crystal & symmetry & theory & remark & result \\
\hline
amorphous Sr$_{18.3}$Al$_{13.4}$Hf$_{12.9}$O$_{37.7}$N$_{17.7}$ & - & ML-r2SCAN+rVV10 & a learned potential made the glass & volumetric mass density 5.6 g/cm^3 \\
orthorhombic Ge$_{4}$S$_{3}$ (010) & Pnnm, no. 58 & ML-r2SCAN+rVV10 & - & ionization potential 5.0 eV \\
NiPd in contact with SiO$_{2}$ & - & ML-r²SCAN & a learned potential made the glass & work of adhesion W$_{ad}$ for rigid separation 0.5 J m-2 \\
amorphous Mg$_{21.9}$Ta$_{13.4}$Hf$_{3.1}$O$_{61.6}$ & - & ML-r²SCAN & a learned potential made the glass & static dielectric constant ε$_{0}$ 15 \\
amorphous germanium-arsenic-tellurium (18 at.% Ge, 37 at.% As and 45 at.% Te) & - & an ML model of a learned potential & - & volumetric mass density 5.1 g/cm^3 \\
BaZrGe3O9 & P-6c2 & ML-r²SCAN & - & shear elastic modulus 40 GPa \\
cubic VCoRhSn & F$\bar{4}$3m, no. 216 & ML-r²SCAN & - & formation energy from the elements -0.2 eV/atom \\
monoclinic Y$_{6}$MoWN$_{10}$ & C2/m, no. 12 & ML-r²SCAN & - & estimated energy band gap 1.4 eV \\